Machine-learning estimates, not calculations

Crystal & Case & Method & Energy released by the reaction Si_Al(+1) + K_i(+1) → Si_Al–K_i(+2) [eV] \\
\hline
2H-AlN & Si_Al-K_i pair & ML-HSE06 & -0.5 \\